{"compound": "Cs2KTbCl6", "space_group": "P21/m", "method": "ML-r2SCAN+rVV10", "me* [m0]": 2.50}
{"compound": "LaZnPO", "space_group": "P4/nmm", "system": "Mg on La's site", "method": "ML-r2SCAN with HSE06 band edges", "remark": "further charges may be stable", "transition level ε(1−/0) measured from the VBM [eV]": 0.00}